crystal  space group  system  functional  remark  result
Te2Se3I3Br2  P-1  -  ML-r²SCAN+rVV10  without LO-TO splitting  highest optical phonon frequency at Γ 243 cm⁻¹
rhombohedral Ga5In3Zn4Ca  R-3m, rhombohedral  -  ML-DFT-r2SCAN  -  formation energy -0.07 eV atom⁻¹
orthorhombic YGdNa2Se4  Amm2, orthorhombic  -  ML-DFT-r2SCAN  -  optical dielectric constant calculated with r2SCAN 5.62
trigonal Bi2Sc2SrTe(10-13)  P-3m1, trigonal  -  an ML model of the study of adsorption in HSE06+D4 (starting from r²SCAN's structures)  -  E_ads(S) from HSE06+D4 -1.44 eV
La–Y–Zr–O glass (21.5 at.% La, 12.9 at.% Y, 4.7 at.% Zr and 60.9 at.% O)  -  -  ML-r²SCAN+rVV10  a learned potential made the glass  density ρ 5.80 g cm⁻³
Co2CuGa2  R-3m  (0001) surface  ML-DFT-r2SCAN  -  electron work function 4.62 eV
AlAsSb (Sb fraction 0.375)/In0.4375Al0.4375Ga0.125As heterojunction, (001) orientation, at the in-plane lattice constant of InAs  -  -  ML-HSE06+SOC  this method failed a lab check  conduction band step from the first layer to the second layer -0.43 eV
trigonal SrBa2Cs2O4  P-3m1, trigonal  temperature: 300 K  ML-DFT-r2SCAN  -  κ_lat without phonon-isotope scattering 1.54 W/(m K)
monoclinic ordered Te0.5Se0.5SAs  Cm, monoclinic  -  ML-DFT-HSE06  -  predicted energy band gap 1.12 eV
AlAsP (P fraction 0.625)/GaAsP (P fraction 0.625) heterojunction, (001) orientation, at the in-plane lattice constant of GaAs0.0625P0.9375  -  -  ML-HSE06+SOC  this method failed a lab check  conduction band step from the first layer to the second layer 0.59 eV
SrZnGeSe4  Ama2  -  ML-r²SCAN+rVV10  without LO-TO splitting  highest optical phonon frequency at Γ 300 cm⁻¹
AuAl2 (111)/PtSe2 monolayer  -  -  ML-r²SCAN+rVV10 with HSE06 band edges  this method failed a lab check  electron barrier height 0.88 eV
La2(TeO3)3  P21/c  -  ML-HSEsol  -  formation energy -2.08 eV atom⁻¹
BiGaO3/Ba0.5Sr0.5ZrO3 heterojunction, (001) orientation, at the in-plane lattice constant of SrTiO3  -  -  an ML model of a dielectric-dependent hybrid+SOC  this method failed a lab check  valence band step from the second layer to the first layer 1.27 eV
KTaO3/Ba0.5Pb0.5SnO3 heterojunction, (001) orientation, at the in-plane lattice constant of NdScO3  -  -  an ML model of a dielectric-dependent hybrid+SOC  this method failed a lab check  valence band step from the second layer to the first layer -0.17 eV
monoclinic GaSi3C3N  Pm, monoclinic  -  ML-DFT-r2SCAN  without LO-TO splitting  highest optical phonon frequency at Γ 909 cm⁻¹
tetragonal TiGaO3Cl(110)  P4/m, tetragonal  -  ML-DFT-r2SCAN  -  ionization potential 8.06 eV
Al6F19  P1  -  ML-DFT-r2SCAN  -  conduction-band effective mass 8.4 m_e
CaMg2N2  P-3m1  -  ML-DFT-r2SCAN  -  static relative permittivity 15.3
CaPt2Zn  Pmmn  -  ML-r²SCAN, quasi-harmonic to first order  -  average linear CTE at 300 K (r2SCAN) 13.1 ppm/°C
cubic AlLa3N(221)  Pm-3m, cubic  -  ML-DFT-r2SCAN  -  γ_surf 1.04 J m⁻²
GaAs/GeSn (Sn fraction 0.125) heterojunction, (001) orientation, at the in-plane lattice constant of InP  -  -  ML-HSE06+SOC  this method failed a lab check  conduction band step from the first layer to the second layer -0.16 eV
LiI  Fm-3m  -  ML-r²SCAN+D4  -  static relative permittivity 15.7
Ru4Si3 (001) [Pnma] covered by HfW2 (111) [Fd-3m]  -  -  ML-r²SCAN+rVV10  this method failed a lab check  ideal work of separation 5.42 J m⁻²